# Properties predicted by machine learning for possibly hypothetical materials (not first-principles results)

ML-r²SCAN with HSE06 band edges run on alpha-ZnAl2S4, Mn replacing Zn (remark: further charges may be stable) finished: (1+/0) charge transition level above the VBM = 0.44 eV
ML-r²SCAN with HSE06 band edges run on PbZn(BO3)F in P-6, N replacing O (remark: further charges may be stable) finished: (1+/0) charge transition level above the VBM = 0.43 eV
ML-r²SCAN+rVV10 with HSE06 band edges run on Pb3SeS2 in I4/mmm, interstitial S (remark: further charges may be stable) finished: (1+/0) charge transition level above the VBM = 0.05 eV
ML-DD-RSH-CAM run on AgRhO2 in R-3m, Sr on Ag's site (remark: further charges may be stable) finished: (1+/0) charge transition level above the VBM = 2.36 eV
ML-HSE06 run on Ba4Zr3O10 in I4/mmm, O interstitial (remark: further charges may be stable) finished: (1+/0) charge transition level above the VBM = 0.66 eV
ML-DD-RSH-CAM run on YGaO3 in P6_3cm, vacancy on the O sublattice (remark: further charges may be stable) finished: (1+/0) charge transition level above the VBM = 4.74 eV
ML-r²SCAN with HSE06 band edges run on Mg4CdSe5 in I-4m2, Mg on Cd's site (remark: further charges may be stable) finished: (1+/0) charge transition level above the VBM = 0.01 eV
ML-r²SCAN with HSE06 band edges run on LaAgO2 in R-3m, Ag interstitial (remark: further charges may be stable) finished: (1+/0) charge transition level above the VBM = 2.72 eV
ML-HSE06 run on B20H14N2 in C2/m, H vacancy (remark: further charges may be stable) finished: (1+/0) charge transition level above the VBM = 1.68 eV
ML-HSE06 run on Sr2CuO2Br in R-3m, interstitial H atom (remark: further charges may be stable) finished: (1+/0) charge transition level above the VBM = 2.21 eV
ML-r²SCAN with HSE06 band edges run on YBO3 in C2/c, Mg replacing Y (remark: further charges may be stable) finished: (1+/0) charge transition level above the VBM = 0.70 eV
ML-DD-RSH-CAM run on WSiO5 in Cc, O interstitial (remark: further charges may be stable) finished: (1+/0) charge transition level above the VBM = 3.03 eV
ML-HSE06 run on Zn2SnO4 in Cmmm, F replacing O (remark: further charges may be stable) finished: (1+/0) charge transition level above the VBM = 2.47 eV
ML-r²SCAN+rVV10 with HSE06 band edges run on InTeCl in Pnnm, Te-on-Cl antisite (remark: further charges may be stable) finished: (1+/0) charge transition level above the VBM = 0.89 eV
ML-HSE06 run on Mg2SnSiP4 in I-4, Al replacing Mg (remark: further charges may be stable) finished: (1+/0) charge transition level above the VBM = 2.27 eV
ML-r²SCAN+rVV10 with HSE06 band edges run on TcP3 in Pnma, Tc interstitial (remark: further charges may be stable) finished: (1+/0) charge transition level above the VBM = 0.68 eV
ML-HSE06 run on MgHf2O5 in Cmcm, Cr replacing Hf (remark: further charges may be stable) finished: (1+/0) charge transition level above the VBM = 1.30 eV
ML-r²SCAN with HSE06 band edges run on Ca2TiSnSi2O10 in P-1, interstitial H atom (remark: further charges may be stable) finished: (1+/0) charge transition level above the VBM = 3.84 eV
ML-DD-RSH-CAM run on AgGaSiSe4 in I-4, Ga on Si's site (remark: further charges may be stable) finished: (1+/0) charge transition level above the VBM = 0.26 eV
ML-HSE06 run on BeCdSi2P4 in I-4, Ba replacing Be (remark: further charges may be stable) finished: (1+/0) charge transition level above the VBM = 0.42 eV
ML-HSE06 run on Ti3N4 in I-43d, Ti interstitial (remark: further charges may be stable) finished: (1+/0) charge transition level above the VBM = 1.27 eV
ML-DD-RSH-CAM run on Mg3CdO4 in Pmmm, vacancy on the O sublattice (remark: further charges may be stable) finished: (1+/0) charge transition level above the VBM = 3.44 eV
ML-HSE06 run on zinc-blende InN, vacancy on the In sublattice (remark: further charges may be stable) finished: (1+/0) charge transition level above the VBM = 0.56 eV
ML-DD-RSH-CAM run on MgCr2Se4 in C2/m, Se vacancy (remark: further charges may be stable) finished: (1+/0) charge transition level above the VBM = 1.05 eV